Estimates for ideal, clean interfaces

TiB(101) [Pnma]/Cd(0001) [P63/mmc] / surrogate r²SCAN+rVV10 / interfacial work of separation 2.6 J/m²
BaWO4(112) [I41/a]/TmOI(001) [P4/nmm] / surrogate r²SCAN+rVV10 / interfacial work of separation 0.3 J/m²
Na(110)/Ta2C(0001) (anti-CdI2 type) interface / surrogate r²SCAN+rVV10 (remark: this method has passed no lab check, and failed one on pairs that react) / interfacial work of separation 1.4 J/m²
Fm-3m Ca(111) on Pm-3m TbMg(111) / surrogate r²SCAN+rVV10 / interfacial work of separation 1.3 J/m²